Surrogate-model predictions for real and hypothetical materials (not simulated directly):

Compound  Functional  Remark  Electron barrier height [eV]
a-Y0.9Ga0.1O1.5 deposited on 3C-SiC  ML-r2SCAN with hybrid band edges  a learned potential made the glass; this method failed a lab check  2.6
a-Er0.5Mg0.5O0.91N0.23 deposited on InP  ML-r2SCAN with hybrid band edges  a learned potential made the glass; this method failed a lab check; 4f levels left out  1.9
a-AlDyS3 deposited on GaN  ML-r2SCAN with hybrid band edges  a learned potential made the glass; this method failed a lab check; 4f levels left out  1.4
amorphous Zr0.8Sr0.2O1.1N0.47 on 4H-SiC  ML-r2SCAN with hybrid band edges  a learned potential made the glass; this method failed a lab check  -0.1
a-Sc0.7Tm0.3O1.5 deposited on GaN  ML-r2SCAN with hybrid band edges  a learned potential made the glass; this method failed a lab check; 4f levels left out  1.6
a-Tm2Si2O7 deposited on GaN  ML-r2SCAN with hybrid band edges  a learned potential made the glass; this method failed a lab check; 4f levels left out  2.8
a-Ti0.8Ga0.2O1.9 deposited on Si  ML-r2SCAN with hybrid band edges  a learned potential made the glass; this method failed a lab check  0.2
a-Hf0.9La0.1O1.95 deposited on Ga2AsP  ML-r2SCAN with hybrid band edges  a learned potential made the glass; this method failed a lab check  1.7